Rough figures, taken from calculations and perturbed at random.

We report the approximate r2SCAN+rVV10 with HSE06 band edges E_v(BiI3) - E_v(GaS) for GaS on BiI3 (remark: this method failed a lab check: barrier for holes) as about 0.34 eV.
We consider migration of the vanadium interstitial in zinc-blende ZnS (q=+2, unpaired electrons: 3) (remark: By the program's test, r2SCAN's top is a crossing of two electronic states, and not a smooth saddle), for which the approximate HSE06 hybrid DFT migration barrier for 3D diffusion is about 1.45 eV.
Density functional theory with approximate r2SCAN+rVV10 with HSE06 band edges puts the E_c(GeO2) - E_c(PbZrO3) for P3121 GeO2(10-10) on Pbam PbZrO3(011) at -0.03 eV.
For TaN (10-11) (P-62m) deposited on orthorhombic ZrGe2 (010), the work of separation (WoS) expected from approximate r2SCAN+rVV10 is about 2.76 J/m2.
